ML-r2SCAN+rVV10 predicts that F-43m AlSb(100) on Ia-3d Y3Al5O12(110) (remark: this method failed a lab check) has a work of separation of 1.64 J/m².
ML-r2SCAN+rVV10 gives C2/c Nb2O5(100) on R-3m Ba3As2O8(0001) (remark: this method failed a lab check) a work of separation of 0.54 J/m².
ML-r2SCAN+rVV10 gives F4̄3m AlP(110) with a Pnma NiGe(101) overlayer (remark: this method failed a lab check) a work of separation of 1.72 J/m².
ML-r2SCAN+rVV10 predicts that P6₃/mmc Tb(101̄0) with a F4̄3m CdTe(100) overlayer (remark: this method failed a lab check) has a work of separation of 2.12 J/m².